# Surrogate-model predictions for materials that may not exist (not first-principles results)

ML-r2SCAN+U run on Sr2La2Mn4O11 (space group C2/m) (remark: without LO-TO splitting) finished: highest optical phonon frequency at Γ = 669 cm-1
ML-DFT-HSE06 run on Rb2Ni(SO4)2·6H2O (space group P21/c) finished: predicted E_gap = 6.33 eV